Estimated by a model fitted to DFT

{"compound": "zinc-blende GaAs", "system": "Cu on Ga's site next to Sc on Ga's site", "method": "surrogate HSE06", "remark": "shallow levels aren't counted", "0/-1 ionization level above the VBM [eV]": 0.18}
{"compound": "α-quartz SiO2", "system": "nearest-neighbour pair of interstitial Cu and P substituting for O", "method": "estimated HSE06", "remark": "shallow levels aren't counted", "CBM-referenced depth of ε(+4/+3) [eV]": 7.78}
{"compound": "4H-SiC", "system": "Cl_C-K_i pair", "method": "ML-predicted HSE06", "binding energy (positive if they attract) (Cl_C(-1) + K_i(+1) + e⁻ → Cl_C–K_i(-1)) [eV]": 1.16}
{"compound": "Si2N2O", "space_group": "Cmc21", "system": "Cl_N-Ga_N pair", "method": "surrogate HSE06", "complex binding energy for total charge -4 [eV]": -0.71}
{"compound": "baddeleyite-type HfO2", "system": "nearest-neighbor pair of interstitial Be and Ba in place of one Hf atom", "method": "ML-estimated HSE06", "complex binding energy, Ba_Hf(0) + Be_i(+2) → Ba_Hf–Be_i(+2) [eV]": 0.41}
{"compound": "AlLaO3", "space_group": "R-3c, No. 167", "system": "vanadium hopping between interstitial positions, rhombohedral, triply positive", "method": "surrogate r2SCAN meta-GGA", "migration barrier [eV]": 1.67}
{"compound": "c-In2O3", "system": "substitutional Na on the In site and the S_O substitutional defect side by side", "method": "ML-HSE06", "binding energy (attraction positive) for Na_In(-2) + S_O(+2) → Na_In–S_O(0) [eV]": 2.36}
{"compound": "fluorite CeO2", "system": "nearest-neighbor pair of interstitial iron and substitutional carbon on the cerium sublattice", "method": "ML-predicted HSE06", "pair binding energy at total charge +2 [eV]": 1.79}
{"compound": "β-Si3N4", "system": "Cd atom occupying a Si site paired with Zn replacing a Si atom", "method": "estimated HSE06", "defect-pair binding energy for Cd_Si(-1) + Zn_Si(-1) → Cd_Si–Zn_Si(-2) [eV]": -0.01}
{"compound": "SnO2", "space_group": "P42/mnm", "system": "Re_i(+2), rutile", "method": "ML-r2SCAN", "long-range migration barrier [eV]": 1.42}
{"compound": "zinc-blende GaSb", "space_group": "F-43m", "system": "P on Sb's site next to interstitial H", "method": "ML-predicted HSE06", "remark": "shallow levels aren't counted", "+1/-1 ionization level above the VBM [eV]": 0.51}
{"compound": "h-BN", "space_group": "P63/mmc", "system": "Ta_B-C_i pair", "method": "ML-HSE06", "binding energy of the pair in charge state +2 [eV]": 1.32}
{"compound": "GaP", "space_group": "F-43m", "system": "interstitial Re diffusion, zinc-blende, charge +2", "method": "surrogate r2SCAN", "energy barrier for diffusion (excluding formation) [eV]": 1.29}
{"compound": "theta-Al2O3", "system": "Se_O substitution paired with substitutional silicon on the aluminum sublattice", "method": "estimated HSE06", "binding energy when E_F lies at the conduction band's bottom [eV]": 0.94}
{"compound": "beta-Ga2O3", "space_group": "C2/m", "system": "single Ag atom replacing Ga with Li at a site normally held by Ga as its nearest neighbour", "method": "surrogate HSE06", "remark": "shallow levels aren't counted", "ε(0/-1) − E_V [eV]": 1.7}
{"compound": "wurtzite GaN", "space_group": "P63mc", "system": "nearest-neighbour pair of one C atom in an interstitial position and substitutional Nb on the Ga site", "method": "estimated HSE06", "binding energy when E_F lies at the valence band's top [eV]": -1.73}
{"compound": "cubic Y2O3", "space_group": "Ia-3", "system": "F interstitial next to a single Ag atom replacing Y", "method": "estimated HSE06", "remark": "shallow levels aren't counted", "transition level above valence band (0/-1) [eV]": 1.13}
{"compound": "monoclinic ZrO2", "system": "Sr at a site normally held by Zr with Fe at an interstitial site as its nearest neighbour", "method": "estimated HSE06", "binding energy (attraction positive) for Sr_Zr(-2) + Fe_i(+2) → Sr_Zr–Fe_i(0) [eV]": 1.24}
{"compound": "wurtzite ZnO", "system": "nearest-neighbor pair of a La_Zn substitution and Ga on the Zn site", "method": "surrogate HSE06", "pair binding energy (Ga_Zn(+1) + La_Zn(+1) → Ga_Zn–La_Zn(+2)) [eV]": -0.39}
{"compound": "Sc2O3", "system": "+2 state of S on the O site paired with a O vacancy, bixbyite", "method": "estimated r2SCAN", "activation energy for migration [eV]": 1.97}
{"compound": "wurtzite AlN", "space_group": "P63mc", "system": "first-neighbour pair formed by substitutional Sc on the Al site and a single Fe atom replacing Al", "method": "surrogate HSE06", "binding energy (positive if they attract) (Fe_Al(+1) + Sc_Al(0) → Fe_Al–Sc_Al(+1)) [eV]": 0.12}
{"compound": "ZnTe", "space_group": "F-43m", "system": "vanadium migration by the interstitial mechanism, zinc-blende, charge +1", "method": "ML-predicted HSE06", "migration barrier [eV]": 0.92}
{"compound": "alpha-BeO", "system": "Cd substituting for Be next to a Na_i interstitial", "method": "ML-estimated HSE06", "fixed-charge binding energy for Cd_Be(+1) + Na_i(+1) → Cd_Be–Na_i(+2) [eV]": -0.48}
{"compound": "hafnon, HfSiO4", "system": "Nb on the Hf site beside an Ag_Si substitution", "method": "ML-estimated HSE06", "binding energy (positive if they attract) (Ag_Si(-3) + Nb_Hf(+1) → Ag_Si–Nb_Hf(-2)) [eV]": 1.64}